Surrogate-model predictions

Q: What does ML-predicted HSE06 give for In replacing a Ga atom paired with Mo at a Ga site in β-Ga2O3 in C2/m?
A: The binding energy for E_F pinned at mid-gap is -0.01 eV.

Task: estimate the ML-predicted HSE06 result for an interstitial Ga atom with an extra H atom between lattice sites as its nearest neighbour in wurtzite GaN.
Answer: binding energy (positive if they attract) (between neutral defects) 2.5 eV

Task: estimate the estimated HSE06 result for a vacancy of Si next to interstitial Co in Si-I.
Answer: binding energy for E_F pinned at the valence band's top 0.91 eV

Q: What does ML-HSE06 give for Ga on Y's site next to interstitial Na in cubic Y2O3 in Ia-3?
A: The pair binding energy at total charge -1 is 1.17 eV.

Task: estimate the estimated HSE06 result for substitutional Ga on the Ge site immediately neighbouring the Nb_Ge substitutional defect in diamond-cubic Ge in Fd-3m.
Answer: binding energy evaluated at the valence band's top 0.49 eV

Q: What does ML-HSE06 give for As on Mg's site next to interstitial N in B1 MgO?
A: The binding energy (positive if they attract) (As_Mg(+1) + N_i(0) → As_Mg–N_i(+1)) is 1.79 eV.

Q: What does ML-predicted HSE06 give for Si at a site normally held by Ga next to a single B atom replacing Zn in InGaZnO4 in P2/m (an ordered alloy)?
A: The complex binding energy for total charge +2 is -0.1 eV.

Task: estimate the estimated HSE06 result for a nearest-neighbor pair of a vacancy on the oxygen site and a sodium atom occupying a hafnium site in monoclinic HfO2.
Answer: charge-neutral pair binding energy 6.95 eV

Task: estimate the estimated HSE06 result for a nearest-neighbor pair of substitutional zinc on the aluminum sublattice and substitutional molybdenum on the aluminum sublattice in alpha-Al2O3 in R-3c.
Answer: stabilization energy of the pair in Mo_Al(-2) + Zn_Al(-1) → Mo_Al–Zn_Al(-3) -0.68 eV

Task: estimate the estimated HSE06 result for a single Au atom replacing Si paired with Cl substituting for C at nearest-neighbour distance in 4H-SiC.
Answer: binding energy (positive if they attract) (Fermi level at the valence band's top) 1.73 eV

Q: What does surrogate HSE06 give for S on As's site next to interstitial Co in cubic GaAs?
A: The binding energy (positive if they attract) (S_As(+1) + Co_i(+1) + 2 e⁻ → S_As–Co_i(0)) is 0.02 eV.

Q: What does ML-predicted HSE06 give for C on O's site next to In on La's site in hexagonal La2O3?
A: The binding energy (positive if they attract) (C_O(-2) + In_La(0) → C_O–In_La(-2)) is 0.89 eV.

Task: estimate the surrogate HSE06 result for a complex of germanium replacing a calcium atom and strontium at a calcium site in fluorite CaF2.
Answer: binding energy (positive if they attract) (between neutral defects) 0.17 eV

Task: estimate the ML-HSE06 result for the Fe-on-Si substitution in the first coordination shell of F on the O sublattice in hafnon, HfSiO4.
Answer: binding energy for F_O(+1) + Fe_Si(0) → F_O–Fe_Si(+1) 0.54 eV

Task: estimate the ML-estimated HSE06 result for the F interstitial directly beside substitutional Se on the O site in quartz-type GeO2.
Answer: neutral binding energy 1.44 eV

Task: estimate the ML-estimated HSE06 result for C on Al's site next to Mn on Al's site in wurtzite AlN.
Answer: binding energy (positive if they attract) (C_Al(+1) + Mn_Al(+2) → C_Al–Mn_Al(+3)) -0.17 eV